AgO6PdSe (space group P-31c, no. 163) was studied in ML-r²SCAN, where its cohesive energy per atom with spin-orbit coupling (SOC) equals 3.38 eV/atom.
As8Cd3Ga2Ge4Si11 (space group P21, no. 4) was studied in ML-r2SCAN+rVV10, where its cohesive energy per atom with spin-orbit coupling (SOC) equals 3.76 eV/atom.